Machine-learning estimates, not calculations

V3Sn (100) (Pm-3n) on Si2CN4 (100) (Aea2) was studied in ML-estimated r2SCAN+rVV10 (remark: this method failed a lab check: work of separation), where its work of separation equals 1.82 J/m².
Within ML-estimated r2SCAN+rVV10, Ni3Sn4 (20-1) (C2/m) on FeCo (110) (Pm-3m) is found to have a work of separation of 3.41 J/m².